Estimated by a model fitted to DFT

Within ML-predicted r²SCAN+rVV10, P63/mmc Zr3Al3C5(0001) on P42/mnm MoO2(101) is found to have a work of separation of 3.25 J/m².
V$_3$Sb(100) [Pm$\bar{3}$n] deposited on ZnAl$_2$S$_4$(100) [Fd$\bar{3}$m] was studied in ML-predicted r²SCAN+rVV10 (remark: this method failed a lab check: work of separation), where its work of separation equals 2.69 J/m².
P63/mmc Ti(0001) on Pm-3m HoHg(110) was studied in ML-predicted r²SCAN+rVV10, where its work of separation equals 2.98 J/m².
CoSi(111) [P2$_1$3] deposited on 4H SiC(0001)A was studied in ML-predicted r²SCAN+rVV10 (remark: this method failed a lab check: work of separation), where its work of separation equals 5.15 J/m².
Within ML-predicted r²SCAN+rVV10, Ge(111) [Fd$\bar{3}$m] deposited on Sb$_2$Te$_2$Se(0001) [R$\bar{3}$m] is found to have a work of separation of 0.72 J/m².
Within ML-predicted r²SCAN+rVV10, InTe(111) [Fm$\bar{3}$m] deposited on Ga(001) [Cmce] is found to have a work of separation of 1.06 J/m².
I4/mmm Pt2Si(101) on Cmce LaOS(111) was studied in ML-predicted r²SCAN+rVV10 (remark: this method failed a lab check: work of separation), where its work of separation equals 1.02 J/m².
LaCu$_2$(10$\bar{1}$1) [P6/mmm] deposited on CoSn$_2$(100) [I4/mcm] was studied in ML-predicted r²SCAN+rVV10, where its work of separation equals 1.98 J/m².
Within ML-predicted r²SCAN+rVV10, La$_2$GeI$_2$(0001) [R$\bar{3}$m] deposited on Sc$_2$O$_2$S(0001) [P6$_3$/mmc] is found to have a work of separation of 0.2 J/m².
Within ML-predicted r²SCAN+rVV10, Sr$_3$Ti$_2$O$_7$(001) [I4/mmm] deposited on Cu$_2$ZnSnS$_4$(100) [I$\bar{4}$] is found to have a work of separation of 0.34 J/m².
Zr(10$\bar{1}$0) [P6$_3$/mmc] deposited on HfW$_2$(111) [Fd$\bar{3}$m] was studied in ML-predicted r²SCAN+rVV10, where its work of separation equals 5.86 J/m².
Within ML-predicted r²SCAN+rVV10, LiF(100) [Fm$\bar{3}$m] deposited on PbSe(110) [Fm$\bar{3}$m] is found to have a work of separation of 0.3 J/m².
Within ML-predicted r²SCAN+rVV10, I4/mcm Cr5B3(001) on Fm-3m Ag(100) is found to have a work of separation of 3.03 J/m².
Within ML-predicted r²SCAN+rVV10, P-3m1 Tm2O2S(0001) on R-3m B(10-11) is found to have a work of separation of 2.56 J/m².
Within ML-predicted r²SCAN+rVV10, Fm-3m TaN(100) on Pmmn Cu3Sn(001) is found to have a work of separation of 1.72 J/m².
Al(100) [Fm$\bar{3}$m] deposited on ScB$_{12}$(100) [Fm$\bar{3}$m] was studied in ML-predicted r²SCAN+rVV10, where its work of separation equals 2.7 J/m².
Within ML-predicted r²SCAN+rVV10, Y$_2$C(0001) [R$\bar{3}$m] deposited on NiS(11$\bar{2}$0) [R3m] is found to have a work of separation of 3.62 J/m².
Fm-3m HfB12(100) on I4/mmm RbAgO(110) was studied in ML-predicted r²SCAN+rVV10 (remark: this method failed a lab check: work of separation), where its work of separation equals 0.84 J/m².
Within ML-predicted r²SCAN+rVV10, Pd$_{13}$Te$_3$(111) [Fd$\bar{3}$m] deposited on Co(0001) [P6$_3$/mmc] is found to have a work of separation of 2.89 J/m².
CuGaS$_2$(101) [I$\bar{4}$2d] deposited on SiGe(110) [F$\bar{4}$3m] was studied in ML-predicted r²SCAN+rVV10, where its work of separation equals 1.28 J/m².
Within ML-predicted r²SCAN+rVV10, ZrTe$_2$(0001) [P$\bar{3}$m1] deposited on Cu$_3$Au(111) [Pm$\bar{3}$m] is found to have a work of separation of 0.97 J/m².
Within ML-predicted r²SCAN+rVV10, Au(111) [Fm$\bar{3}$m] deposited on TiTc(100) [Pm$\bar{3}$m] is found to have a work of separation of 3.67 J/m².
LaMg$_2$(110) [Fd$\bar{3}$m] deposited on BaBiO$_3$(111) [C2/m] was studied in ML-predicted r²SCAN+rVV10 (remark: this method failed a lab check: work of separation), where its work of separation equals 3.82 J/m².
Within ML-predicted r²SCAN+rVV10, I-42m Ag2BaGeS4(100) on I4/mcm TlInSe2(100) is found to have a work of separation of 0.67 J/m².
Within ML-predicted r²SCAN+rVV10, Ti(0001) [P6$_3$/mmc] deposited on ScAl$_3$(110) [Pm$\bar{3}$m] is found to have a work of separation of 3.35 J/m².
Nb$_3$B$_4$(101) [Immm] deposited on NbTe$_2$(20$\bar{1}$) [C2/m] was studied in ML-predicted r²SCAN+rVV10, where its work of separation equals 1.9 J/m².
Rh(001) on VN(001) (rock salt structure) was studied in ML-predicted r²SCAN+rVV10 (remark: this method has passed no lab check, and failed one on pairs that react), where its work of separation equals 2.9 J/m².
Within ML-predicted r²SCAN+rVV10, Pm-3n Nb3Ge(111) on Fd-3m Bi2Ru2O7(111) is found to have a work of separation of 3.89 J/m².
Pm-3m YbIn(111) on P-3m1 La2O3(0001) was studied in ML-predicted r²SCAN+rVV10 (remark: this method failed a lab check: work of separation), where its work of separation equals 0.92 J/m².
NbGa$_3$(101) [I4/mmm] deposited on KBr(100) [Fm$\bar{3}$m] was studied in ML-predicted r²SCAN+rVV10 (remark: this method failed a lab check: work of separation), where its work of separation equals 0.37 J/m².
HfMo$_2$(111) [Fd$\bar{3}$m] deposited on MoSi$_2$(001) [I4/mmm] was studied in ML-predicted r²SCAN+rVV10, where its work of separation equals 4.73 J/m².
Zr$_3$Si(100) [P4$_2$/n] deposited on ZrRh$_3$(100) [Pm$\bar{3}$m] was studied in ML-predicted r²SCAN+rVV10, where its work of separation equals 4.94 J/m².